These calculated values have been blurred a little, so none is exact

We ran approximate HSE06 on Sr on Hf's site next to Ta on Hf's site in HfO2 (space group Pca21) (remark: some electrons of Sr_Hf–Ta_Hf(-4) may be the host's own) and found that its pair binding energy ((Sr_Hf-Ta_Hf)′′′′ formed from Sr_Hf′′ + Ta_Hf′′, positive means attraction) is -0.46 eV.
We ran approximate r²SCAN on Ge migration by the interstitial mechanism in Al2O3 (space group C2/m) (θ-phase, charge +4) (remark: In r2SCAN a form with the displaced host atom further from the guest, or the host further rearranged, lies up to 0.2 eV below the lowest compact form) and found that its migration energy barrier along the [0 1 0] direction is 1.61 eV.